# A fitted model's guesses for possibly hypothetical materials

| crystal | functional | n-type SBH [eV] |
|---|---|---|
| K-terminated KMgF3(001)/Al(001) interface | ML-r²SCAN+rVV10 with HSE06 band edges | 4.42 |